# Estimates from a network trained on simulations for materials that may not exist (not calculations)

Crystal & Space group & Theory & Remark & Result \\
\hline
CuIrIn & P-62m & ML-r²SCAN & - & plasma frequency 4.59 eV \\
Fe3Y electrode on a-SiO2 & - & ML-r²SCAN & a learned potential made the glass; this method failed a lab check & effective work function 3.36 eV \\
Rb2Hf2O5 & Pnna, No. 52 & ML-r²SCAN & - & modulus of elasticity in shear 35.7 GPa \\
Li3TaSe3S & R3m, No. 160 & ML-r²SCAN and r²SCAN+rVV10 & - & total (electronic + ionic) dielectric constant 4.49 \\
(021)-oriented Fe3Al2 surface & Pmmm, No. 47 & ML-BEEF-vdW, on RPBE's structures & - & E_ads(H) from BEEF-vdW -0.53 eV \\
ZnSb2H2F14 & Amm2, No. 38 & ML-r²SCAN & - & conduction-band effective mass 0.79 m₀ \\
rhombohedral IrF3(10-14)/cubic SrTiO3(100) heterojunction & - & ML-r²SCAN+rVV10 with HSE06 band edges & - & Ev(IrF3) - Ev(SrTiO3) 1.08 eV \\
(100)-oriented TiCoP surface & Pnma, No. 62 & ML-r²SCAN & - & vacuum work function 3.13 eV \\